Output of a DFT surrogate for known or invented materials (not calculations).

We ran ML-r2SCAN+rVV10 with HSE06 band edges on tetragonal TaAs(001)/cubic La<sub>2</sub>Hf<sub>2</sub>O<sub>7</sub>(110) (remark: this method failed a lab check) and found that its electron barrier is 1.84 eV.
We ran ML-r2SCAN+rVV10 with HSE06 band edges on orthorhombic CaAg(001)/cubic Na<sub>2</sub>S(111) (remark: this method failed a lab check) and found that its electron barrier is 0.30 eV.
We ran ML-r2SCAN+rVV10 with HSE06 band edges on cubic RuAl(110)/rhombohedral Bi<sub>2</sub>Te<sub>2</sub>Se(0001) (remark: this method failed a lab check) and found that its electron barrier is -0.65 eV.
We ran ML-r2SCAN+rVV10 with HSE06 band edges on cubic SrMg(100)/rhombohedral NaHF<sub>2</sub>(01-12) (remark: this method failed a lab check) and found that its electron barrier is 1.19 eV.
We ran ML-r2SCAN+rVV10 with HSE06 band edges on Fm-3m Al(110) on I41/amd ZrSiO4(110), fit 2 (remark: this method failed a lab check) and found that its electron barrier is 1.28 eV.
When rhombohedral B<sub>13</sub>C<sub>2</sub>(01-15)/rhombohedral Ba<sub>3</sub>Nb<sub>2</sub>O<sub>8</sub>(01-15) is calculated with ML-r2SCAN+rVV10 with HSE06 band edges (remark: this method failed a lab check), the electron barrier is 1.78 eV.
When body-centered cubic V(100)/monoclinic Y<sub>2</sub>MoO<sub>6</sub>(110) is calculated with ML-r2SCAN+rVV10 with HSE06 band edges (remark: this method failed a lab check), the electron barrier is 0.39 eV.
When 3C-Ag(100)/cubic Na<sub>2</sub>S(111) is calculated with ML-r2SCAN+rVV10 with HSE06 band edges (remark: this method failed a lab check), the electron barrier is 1.25 eV.
When Cmcm CaAg(001) on P21/c TaON(111) is calculated with ML-r2SCAN+rVV10 with HSE06 band edges (remark: this method failed a lab check), the electron barrier is 0.33 eV.
When hexagonal WC(10-10)/monoclinic InGa<sub>3</sub>N<sub>4</sub>(010) [wurtzite (11-20)] is calculated with ML-r2SCAN+rVV10 with HSE06 band edges (remark: this method failed a lab check), the electron barrier is 0.04 eV.
We ran ML-r2SCAN+rVV10 with HSE06 band edges on tetragonal Mo<sub>3</sub>B<sub>2</sub>(201)/tetragonal HgCdTe<sub>2</sub>(100) [zincblende (110)] (remark: this method failed a lab check) and found that its electron barrier is -0.49 eV.
We ran ML-r2SCAN+rVV10 with HSE06 band edges on cubic HoTe(100)/ReO3-type UO<sub>3</sub>(100) (remark: this method failed a lab check; 4f levels left out) and found that its electron barrier is 0.38 eV.
We ran ML-r2SCAN+rVV10 with HSE06 band edges on 3C-Ag(100)/orthorhombic CaSO<sub>4</sub>(010) (remark: this method failed a lab check) and found that its electron barrier is 3.54 eV.
When fcc Ni(110)/tetragonal CdAs<sub>2</sub>(100) is calculated with ML-r2SCAN+rVV10 with HSE06 band edges (remark: this method failed a lab check), the electron barrier is 0.12 eV.
We ran ML-r2SCAN+rVV10 with HSE06 band edges on cubic TiRu(111)/rhombohedral SnSb<sub>2</sub>Te<sub>4</sub>(0001) (remark: this method failed a lab check) and found that its electron barrier is -0.08 eV.
We ran ML-r2SCAN+rVV10 with HSE06 band edges on face-centered cubic Pd(111)/orthorhombic Ag<sub>2</sub>BaSnS<sub>4</sub>(001) (remark: this method failed a lab check) and found that its electron barrier is 1.06 eV.
When hexagonal NiAs(10-10)/tetragonal BaHfN<sub>2</sub>(001), coincidence cell 2 is calculated with ML-r2SCAN+rVV10 with HSE06 band edges (remark: this method failed a lab check), the electron barrier is 1.74 eV.
We ran ML-r2SCAN+rVV10 with HSE06 band edges on cubic LaPd<sub>3</sub>(111)/tetragonal Ba<sub>4</sub>Sb<sub>2</sub>O(001) (remark: this method failed a lab check) and found that its electron barrier is 0.17 eV.
We ran ML-r2SCAN+rVV10 with HSE06 band edges on tetragonal TaO<sub>2</sub>(110)/SiO<sub>2</sub>(100) (I-42d), coincidence cell 2 (remark: this method failed a lab check) and found that its electron barrier is 2.96 eV.
We ran ML-r2SCAN+rVV10 with HSE06 band edges on bct In(101)/tetragonal PrOCl(001) (remark: this method failed a lab check; 4f levels left out) and found that its electron barrier is 1.75 eV.
When Cmcm HfGe2(010) on P21/c As2Se3(010) is calculated with ML-r2SCAN+rVV10 with HSE06 band edges (remark: this method failed a lab check), the electron barrier is 1.08 eV.
When orthorhombic Y<sub>3</sub>Ge<sub>5</sub>(011)/cubic GaN(110) is calculated with ML-r2SCAN+rVV10 with HSE06 band edges (remark: this method failed a lab check), the electron barrier is 0.85 eV.
When CsCl-type TiTc(110)/hexagonal InN(10-10) is calculated with ML-r2SCAN+rVV10 with HSE06 band edges (remark: this method failed a lab check), the electron barrier is -0.77 eV.
When cubic LiZn(100)/tetragonal CaHCl(001) is calculated with ML-r2SCAN+rVV10 with HSE06 band edges (remark: this method failed a lab check), the electron barrier is 0.81 eV.